| crystal | space group | case | theory | remark | VBM depth below vacuum [eV] |
|---|---|---|---|---|---|
| Rb2Ti2O5 (rubidium dititanate) | C2/m | (001) slab | ML-DFT (r2SCAN) | - | 4.99 |
| Mg2ZnO3 (110) | I4/mmm | - | ML-DFT (r2SCAN) | - | 4.93 |
| Sc2SiO5 (scandium oxyorthosilicate) | Pnma | (210) slab | ML-r2SCAN+U+rVV10 | - | 7.25 |
| Li3InAs2 (110) | I-42d | - | ML-DFT (r2SCAN) | - | 4.39 |
| Be7C2N2 (210) | Pmma | - | ML-DFT (r2SCAN) | - | 3.90 |
| HgCdTeSe (111) | P-1 | - | ML-r2SCAN+rVV10 | - | 5.52 |
| Si2Ge4Pt3O18 (10-11) | P-31m | - | ML-DFT (r2SCAN) | - | 7.07 |
| SrTb2Te2Se2 (21-30) | P6_122 | - | ML-DFT (r2SCAN) | 4f levels left out | 5.26 |
| NaSrAs (001) | P4/nmm | - | ML-r2SCAN+rVV10 | - | 2.65 |
| SrCuScSe2S (131) | Cmcm | - | ML-DFT (r2SCAN) | - | 4.43 |
| Gd2MoO6 (42-1) | C2/c | - | ML-r2SCAN+U | - | 6.28 |
| SrCaTiGeO6 | P-1 | (001) surface | ML-DFT (r2SCAN) | - | 5.44 |
| Pb2TiO6 (010) | C2/c | - | ML-r2SCAN+rVV10 | - | 7.48 |
| K2Li3Fe5O10 (100) | Pmmn | - | ML-r2SCAN+U+rVV10 | - | 4.00 |
| Sr3O2S (01-12) | P-3m1 | - | ML-r2SCAN+rVV10 | - | 3.90 |
| AgHgInTe3 (010) | Cm | - | ML-r2SCAN+rVV10 | - | 5.22 |